# A fitted model's guesses for possibly hypothetical materials (not first-principles results)

formula; space group; system; method; remark; result
H11C7N3F6; No. 2; -; ML-r2SCAN; -; static dielectric constant 3.72
Ba2OTe(001) deposited on Ba2ZrS4(001); -; -; ML-r2SCAN+rVV10; this method failed a lab check; work of separation 0.48 J/m²
Ca3Sc2O6; No. 63; (111) facet; ML-r2SCAN; -; ionization energy 4.89 eV
C5H6O4Zn; No. 13; -; ML-r2SCAN+rVV10; -; bulk modulus 20.0 GPa
interface between Au3Cu and 4H-SiC(000-1); -; -; ML-r2SCAN with HSE06 band edges; this method failed a lab check; electron barrier 1.29 eV
interface between AuCu and cadmium selenide (0001); -; -; ML-r2SCAN with HSE06 band edges; this method failed a lab check; electron barrier 0.11 eV
Zr6TaIrC8; No. 148; -; ML-r2SCAN; -; shear modulus 170 GPa
Rh4Be5Si2; No. 44; -; ML-r2SCAN; -; phonon-limited resistivity at 300 K 18.9 μΩ cm